However they are worded, all statements below give machine-learned estimates of the named method's results, not calculations or measurements. Some random noise has been added.

For the As-on-Si substitution sitting between the amorphous Sc0.8Y0.2O1.5 film and the Si(001) surface (remark: an idealized interface; a learned potential made the glass), we find the ML-r2SCAN bulk-to-interface segregation energy to be -0.55 eV.
Entry for Cu at an interstitial site in the first coordination shell of the As_Ge substitutional defect in SiGe (remark: all defects neutral): ML-HSE06 pair binding energy = 0.0 eV.
For Os(0001) deposited over O impurities at 1.0e15 cm⁻² on Pt-ended delafossite-type PtCoO2(0001) (remark: this method has passed no lab check, and failed one on pairs that react), the relaxed work of separation expected from ML-r2SCAN+rVV10 is 3.11 J/m².
For a system consisting of SiGe, ordered as zinc blende (the real alloy is random) containing one Mn atom in place of a host Si atom and the B_i defect as nearest neighbours, the ML-HSE06 pair binding strength (energy by which the neutral pair lies below its separate neutral constituents) is about 3.5 eV.
In this work, the segregation energy (negative when the best interface site is more stable than a site inside the semiconductor) for the V3Ir/Si(001) heterointerface hosting the Te-on-Si substitution (remark: an idealized interface) at the ML-r2SCAN level is -2.6 eV.
ML-HSE06 | Sn on the W sublattice in the first coordination shell of Au substituting for W in monolayer WSe2 | binding energy (energy released when two neutral defects form a neutral pair) | 1.16 eV
For the Sn(100)-on-Nb2O5(111) (B-type pentoxide structure) interface carrying Mg at a coverage of 0.80 ML (remark: not checked against measurements), ML-r2SCAN gives the work of separation (relaxed, with the impurity staying on whichever surface gives the lower energy) as about 1.52 J/m2.
Going by ML-r2SCAN, the dopant segregation energy for an extra Hf atom between lattice sites located at the Si(111)/PtGe (MnP type) boundary (remark: an idealized interface) should be -2.33 eV.
As for a single Ta interstitial and Ga at a site normally held by Ge side by side in germanium, the defect-pair binding energy (all species neutral, positive for attraction) with ML-HSE06 comes out at 1.0 eV.
For a system consisting of the Fe interstitial at the interface between Au (fcc) and SiGe(001) (remark: an idealized interface), the ML-r2SCAN best-site segregation energy is -1.0 eV.
The segregation energy (best interface site versus semiconductor bulk, negative values favour pile-up) obtained with ML-r2SCAN for Se occupying one Si site where amorphous Ti0.8Si0.2O2 meets SiGe(001) (remark: an idealized interface; a learned potential made the glass) is about -0.84 eV.
Property: bulk-to-interface transfer energy (dopant energy at the best interface site minus that in the semiconductor); system: Bi on the Si sublattice in the interfacial region of ZrC/SiGe(001) (remark: an idealized interface); ML-r2SCAN value: -1.9 eV.
At the ML-HSE06 level, the attachment energy (one extra neutral interstitial joining a neutral cluster, positive if bound) for the vacancy-dopant cluster B2V in silicon after capturing interstitial Nb is about 3.8 eV.
Note that the ML-r2SCAN segregation energy for the ZrGe (FeB type)/Ge(001) heterointerface hosting an extra Fe atom between lattice sites (remark: an idealized interface) is -3.60 eV.
Method: ML-r2SCAN+rVV10; property: interfacial work of separation; structure: the Pd(111)/MoB(112) (α-MoB structure) interface after the addition of B at an areal density of 5.2 nm^-2 (remark: this method has passed no lab check, and failed one on pairs that react); value: 3.24 J/m2.
For the Cr(110)-on-HfO2(111) (baddeleyite structure) interface carrying F at 0.88 monolayer coverage (remark: this method failed a lab check: a work of adhesion's change between two substrates), ML-r2SCAN+rVV10 gives the film-substrate work of separation (including relaxation, with the impurity remaining on the surface where it is more stable) as 0.66 J/m2.
For the Ta interstitial in the interfacial region of Be/Ge(111) (remark: an idealized interface), the ML-r2SCAN interfacial segregation energy is -1.4 eV.
